Estimates, from a fitted model

Columns: ML-estimated bandgap [eV]; ML-estimated highest zone-centre phonon frequency [cm⁻¹]; ML-estimated volume per atom [Å³]; ML-estimated heat conductivity [W/mK]
Tb₄Ge(SeO)₄ | 1.58 589 18.75 1.58
Sr₀.₉Ba₀.₁Ge₃Te₄ | 0.74 179 29.8 0.84
ScH₃ | 2.38 1573 7.72 12.3
Sr3Si(SbSe4)2 | 1.35 419 27.8 0.493
CsI₁.₉₆PbBr₁.₀₄ | 2.00 125 43.2 0.248
Li₃GaP₂ | 2.23 427 16.35 6.1
Cs₂Cd₀.₂₇Hg₅.₇₃S₇ | 1.65 334 27.6 0.470
Te₀.₃₇Mo₀.₆₃I₄O₁₂ (P1̄) | 2.94 930 15.26 1.33
Ho₀.₇₅Ca₀.₂₅MgO₃ (Pnma) | 5.00 694 11.59 2.98
Sc₂VPO₈ | 3.92 1056 11.28 5.9
SrCu0.9Cr0.1SF | 2.58 375 16.90 1.52
Zn₁.₆₉Ni₁.₂₈As₁.₉₄P₀.₀₆O₈ | 3.88 955 11.94 3.00
ZnSiCdS₄ | 3.50 524 21.8 1.73
CaCd2Zn2Se0.1Te4.9 | 1.90 227 31.3 0.88
Mg3FeH3O3F3 | 3.75 1902 9.29 3.22
Ba₀.₁Mg₀.₉O (Fm3̄m) | 6.51 589 10.62 6.9
Zn3SeS2 | 3.16 318 20.7 8.0
Sr₂Gd₂Cl₄O₃ | 5.42 493 20.2 1.38
NiO₀.₉₇F₀.₀₃ | 3.86 445 9.15 22.0
Pr₂Ga₃H₃O₉ | 4.40 1906 10.59 2.68
Cs₅Ta₂S₄I₉ | 1.98 370 40.2 0.383
Nd₃Mo(ClO₂)₃ | 3.13 781 15.67 1.51
YAlS₃ | 3.26 457 21.8 1.64
Ba₂EuCdSn₃S₁₀ | 2.02 377 26.0 0.72